- Ca9Ti2Sn3O5 (F-43m): ML-HSE06 estimated bandgap 0.55 eV
- Mg3Te2I2 (P-3m1): ML-G0W0 with spin-orbit coupling estimated bandgap 2.94 eV
- Rb3YBi2S6 (I-4): ML-HSE06 estimated bandgap 2.63 eV
- In27BiAs26 (F-43m): ML-HSEsol estimated bandgap 0.27 eV